- triclinic Li2Mo2O7 (space group P-1, triclinic), iodine dopant on an oxygen site: ML-r2SCAN with HSE06 band edges (remark: further charges may be stable) donor level (0/+1) above Ev 3.37 eV
- tetragonal ScIrPtGe (space group I-42m, tetragonal): ML-DFT-r2SCAN E_f -0.85 eV atom⁻¹
- amorphous Ga42Te58: ML-DFT-r2SCAN (remark: a learned potential made the glass) static dielectric constant 15.8
- Zn-doped Mo at 850 K: ML-DFT-r2SCAN grain-boundary segregation free energy ΔG_seg -0.54 eV
- amorphous Sb13Ge9Se78: ML-r2SCAN+rVV10 (remark: a learned potential made the glass) formation energy E_f -0.07 eV atom⁻¹
- monoclinic LiPSe2 (space group Cc, monoclinic): ML-r2SCAN+rVV10 electron band mass 0.43 mₑ
- InW/a-Al2O3 gate stack, with 2 O/nm² at the interface: ML-DFT-r2SCAN (remark: a learned potential made the glass) unrelaxed interfacial separation energy per unit area 1.27 J m⁻²
- orthorhombic RbV2S3 (space group Cmcm, orthorhombic): ML-DFT-HSE06 estimated bandgap 0.65 eV
- orthorhombic Cs5SiP3 (space group Pnma, orthorhombic): ML-DFT-r2SCAN estimated bandgap 1.16 eV
- cubic Ir (space group Im-3m, cubic), single gallium impurity atom: ML-DFT-r2SCAN heat of solution ΔH_sol from the pure element -0.56 eV
- bilayer Ti2PTe2: ML-r2SCAN+rVV10 (remark: this method failed a lab check) ideal work of separation 0.371 J m⁻²
- RbBaVSe4 (space group P21/m), (100) surface, from the bulk band edges: ML-DFT-HSE06 ionization potential (IP) 5.15 eV
- monoclinic KMg2V4Ge8O24 (space group C2/m, monoclinic), neutral oxygen vacancy, oxygen-rich environment: ML-DFT-r2SCAN formation energy E_f 3.45 eV
- body-centered cubic Mo, single tin impurity atom: ML-DFT-r2SCAN heat of solution ΔH_sol from the pure element 0.58 eV
- monoclinic Cu(BF4)2 (space group C2/m, monoclinic): ML-r2SCAN+rVV10 (remark: without LO-TO splitting) highest Γ-point phonon frequency 1241 cm^-1
- PrEr3S6 (space group P21/m), (001) surface, from the bulk band edges: ML-DFT-r2SCAN (remark: 4f levels left out) ionization potential (IP) 5.22 eV
- Zr on diamond(001): ML-DFT-r2SCAN interface energy per unit area 1.95 J m⁻²
- CaPdCuAl (space group I-4m2): ML-DFT-r2SCAN estimated bandgap 0.00 eV
- tetragonal LaV2Ge2 (space group I4/mmm, tetragonal): ML-DFT-r2SCAN shear modulus 56 GPa
- P63/mmc Ti3Al(0001) on I41/amd HfSiO4(101), fit 3: ML-r2SCAN+rVV10 with HSE06 band edges (remark: this method failed a lab check) φBn 2.45 eV
- rhombohedral Hf2PdSi (space group R3m, rhombohedral): ML-r2SCAN+rVV10 E_f -0.69 eV atom⁻¹
- Sr(111) on TeO2(101) (paratellurite structure): ML-r2SCAN+rVV10 (remark: this method failed a lab check) work of separation W_sep 3.53 J m⁻²
- orthorhombic Zn3AlSb3 (space group Pmn2_1, orthorhombic): ML-r2SCAN+rVV10 K0 56 GPa
- TiN(001) on Sr-ended SrVO3(001) (cubic perovskite structure): ML-r2SCAN+rVV10 (remark: this method failed a lab check) work of separation W_sep 0.86 J m⁻²
- cubic Cu3Mn2Ta2O12 (space group Pn-3, cubic): ML-r2SCAN+U E_f -2.02 eV atom⁻¹
- amorphous As17Ge12S68Sb3: ML-DFT-HSE06 (remark: a learned potential made the glass) estimated electronic gap not counting tail states 2.91 eV
- amorphous AlSiScOxNy (Al:Si:Sc = 50:41:9, O:N = 70:30): ML-DFT-r2SCAN (remark: a learned potential made the glass) estimated gap with tail states 3.20 eV
- orthorhombic YNi4Cu (space group Cmmm, orthorhombic), (100) face: ML-DFT-r2SCAN specific surface energy 2.05 J m⁻²
- B6P(0001) contacted by α-W(100): ML-r2SCAN+rVV10 with HSE06 band edges (remark: this method failed a lab check) φBn 1.17 eV
- V3Mo/a-ZrO2 gate stack: ML-DFT-r2SCAN (remark: a learned potential made the glass) unrelaxed interfacial separation energy per unit area 3.62 J m⁻²
- monoclinic Sr3Mg2Zr3Ag3Sn3 (space group C2, monoclinic), (110) face: an ML model of the study of adsorption in HSE06+D4 (starting from r2SCAN+rVV10's structures) S adsorption energy (HSE06+D4) -3.15 eV
- amorphous Si0.9Hf0.1O1.22N0.52 on GaN: ML-r2SCAN with hybrid band edges (remark: a learned potential made the glass; this method failed a lab check) CBM of Si0.9Hf0.1O1.22N0.52 relative to GaN 3.14 eV